Learned estimates of DFT results for known or invented materials.

compound, space group, case, functional, remark, result
KMgP, F-43m, "neutral K vacancy, K-rich", ML-r²SCAN, -, defect formation energy 1.69 eV
Pb in Ag at 400 K, -, -, ML-r²SCAN, -, segregation free energy at grain boundaries (ΔF_seg) -0.34 eV
orthorhombic B4 C2 K1 N3, Cmcm, -, ML-r²SCAN, -, formation energy per atom -0.90 eV per atom
orthorhombic BaPd (010) on top of trigonal Te (10-10), -, -, ML-r2SCAN+rVV10 with HSE06 band edges, this method failed a lab check, n-type SBH 0.25 eV
monoclinic La2 Pt6 Sn1, C2/m, -, ML-r²SCAN, -, plasma frequency ωp 3.33 eV
orthorhombic ordered W0.5Mo0.5O3, Amm2, O-site F, ML-r2SCAN with HSE06 band edges, further charges may be stable, charge-state transition level (0/+1) referenced to the VBM 2.56 eV
Lu6SnO11, Cmc21, -, ML-PBE0, -, static relative permittivity 12.6
AgNbTeO6, P-31c, -, ML-HSE, -, ε∞ 4.15
"a-HfO2/V3Ni interface, with 2 O/nm² at the interface", -, -, ML-r²SCAN, a learned potential made the glass, rigid work of separation 3.34 J/m2
monoclinic Ga2 O3, C2/m, O-site I, ML-HSE, further charges may be stable, charge-state transition level (0/+1) referenced to the VBM 4.06 eV
"Ca0.5Pb0.5Hf0.5Ti0.5O3/BaZr0.5Ti0.5O3 heterojunction, coherently strained to (001)-oriented PrScO3", -, -, an ML model of a dielectric-dependent hybrid+SOC, this method failed a lab check, valence band lineup (Ca0.5Pb0.5Hf0.5Ti0.5O3 measured from BaZr0.5Ti0.5O3) 1.27 eV
orthorhombic BaZnOS (010) covered by orthorhombic Ag3AsS4 (010), -, -, ML-r2SCAN+rVV10 with HSE06 band edges, -, valence band lineup (Ag3AsS4 measured from BaZnOS) 0.44 eV
rhombohedral Cs1 S2 Sb1, R-3, interstitial Cs, ML-HSE, further charges may be stable, charge-state transition level (0/+1) referenced to the VBM 2.04 eV
orthorhombic Ge1 Ni1 Sr1, Pnma, "paired Ge-on-Ni and Ni-on-Ge antisites, charge: 0", ML-r²SCAN, -, close anti-site pair energy 1.81 eV
Pb2BiAlS5, Cmc21, Pb on S's site, ML-HSE, further charges may be stable, charge-state transition level (−1/0) referenced to the VBM 1.48 eV
BiHfSbO6, P-31c, -, ML-r²SCAN, -, me* 0.52 m0
rhombohedral Ge1 Mg1 O3, R-3, "(10-11) slab, from the bulk band edges", ML-HSE, -, E_vac − E_VBM 9.53 eV
monoclinic Na1 O8 P2 Sb1, C2/m, -, ML-r²SCAN, -, ε_elec from r2SCAN 2.72
rhombohedral Cd1 Cu1 F5, R-3, -, ML-r²SCAN, -, hole effective mass mh* 5.6 m0
tetragonal Cr4 Re5 V4 W7 Zr3, P4/mmm, -, ML-r²SCAN, -, formation energy per atom -0.13 eV per atom
rhombohedral Ga1 O3 Y1, R32, "Y-site Hf, in the growth that favours it most", ML-r2SCAN with HSE06 band edges, further charges may be stable, formation energy ΔEf with the Fermi level at the center of the bandgap -0.33 eV
CuTiO3, P-1, -, ML-r2SCAN and HSE06, -, static relative permittivity 20.0
orthorhombic Bi1 In1 Se1, Pnma, -, ML-r²SCAN, -, hole effective mass mh* 0.54 m0
NaLi4Cu4Zn5BeAl5Te20, P1, (245) surface, ML-r²SCAN, -, surface energy σ 0.33 J/m2
cubic Ac1 C4 Mo3, Pm-3m, "paired Ac-on-Mo and Mo-on-Ac antisites, charge: 0", ML-r²SCAN, -, close anti-site pair energy 3.96 eV
rhombohedral Cs1 Cu1 Ga1 Na1 Se2, R-3m, -, ML-r2SCAN and r2SCAN+rVV10, -, static relative permittivity 10.4
tetragonal Nb1 Pt9 Zn2, P4/mmm, -, ML-r²SCAN, -, formation energy per atom -0.53 eV per atom
rhombohedral F6 Ge1 Sr1, R-3m, "(01-12) slab, from the bulk band edges", ML-r2SCAN+U, -, E_vac − E_VBM 9.84 eV
MnSi on amorphous Al2O3, -, -, ML-r²SCAN, a learned potential made the glass; this method failed a lab check, eWF 4.30 eV
cubic Li2O (111) covered by hexagonal YCuO2 (11-20), -, -, ML-r2SCAN+rVV10 with HSE06 band edges, -, valence band lineup (YCuO2 measured from Li2O) 1.15 eV
GaAs0.4375P0.5625/In0.125Al0.75Ga0.125As on InP(110), -, -, ML-HSE06+SOC, this method failed a lab check, conduction band lineup (In0.125Al0.75Ga0.125As measured from GaAs0.4375P0.5625) 0.53 eV
hexagonal Al1 Ga1 Sr1, P6_3/mmc, (10-12) slab, ML-GGA-PBEsol, -, E_vac − EF 3.33 eV